# Properties predicted by machine learning for known or invented materials

[ML-r2SCAN meta-GGA] monoclinic ordered In0.5Al0.5BO3 in C2: r2SCAN-calculated ε_inf = 3.1
[ML-r2SCAN meta-GGA] orthorhombic Li2BaI4 in Cccm, (011) facet: valence band maximum below the vacuum level = 6.6 eV
[ML-r2SCAN+rVV10] MoSi2(110) (I4/mmm)/Ti(0001) (P63/mmc) junction (remark: this method failed a lab check): work of separation W_sep = 4.9 J m⁻²
[ML-HSE06 + SOC] In0.4375Ga0.5625Sb/In0.0625Al0.8125Ga0.125As0.1875Sb0.8125 on GaSb(001) (remark: this method failed a lab check): VBO (first layer relative to the second layer) = 0.6 eV
[ML-r2SCAN+rVV10] tetragonal Li6Zn5SnSb4 in I-4, (210) facet: specific surface energy = 0.7 J m⁻²
[ML-r2SCAN meta-GGA] orthorhombic SrYb2Cu2Sb4Au in F222 (remark: without LO-TO splitting): highest-frequency Γ mode without LO–TO splitting = 191 cm⁻¹
[ML-r2SCAN meta-GGA] Rh7Pt3 in C2/m: plasma frequency = 7.7 eV
[ML-r2SCAN and r2SCAN+rVV10] monoclinic BiIn2GaS6 in C2/c: electronic dielectric constant = 6.7
[ML-r2SCAN meta-GGA] monoclinic Sc2(HfN2)3 in C2/m, Hf–N antisite pair, charge: 0: swap energy ΔE_swap for two nearby atoms = 10.4 eV
[ML-r2SCAN meta-GGA] TiRuP in P-62m, (10-11) surface: specific surface energy = 2.0 J m⁻²
[an ML model of a dielectric-dependent hybrid + SOC] KTaO3/KTa0.25Nb0.75O3 on Ba0.5Pb0.5Hf0.25Ti0.75O3(001) (remark: this method failed a lab check): VBO (first layer relative to the second layer) = -0.2 eV
[ML-r2SCAN meta-GGA] monoclinic ordered SrSe0.75S0.25 in P2/c: r2SCAN-calculated ε_inf = 4.6
[ML-r2SCAN on a learned potential's paths] cubic MgAl2O4 (magnesium aluminate) in Fd-3m, interstitial magnesium (Mg(i)) diffusion, ion charge: 2, path: the easiest: migration energy ΔEm = 0.6 eV
[ML-r2SCAN meta-GGA] ZnScNb2N5 in Cm (remark: without LO-TO splitting): highest-frequency Γ mode without LO–TO splitting = 801 cm⁻¹
[ML-r2SCAN+rVV10 with HSE06 band edges] P-3m1 MgBe2N2(10-11) on R-3 CaSnO3(10-14): VBO (film relative to the substrate) = 2.6 eV
[ML-r2SCAN+rVV10] glassy Mg–Te–Se (27 at.% Mg, 33 at.% Te and 40 at.% Se) (remark: a learned potential made the glass): formation energy per atom = -0.5 eV atom⁻¹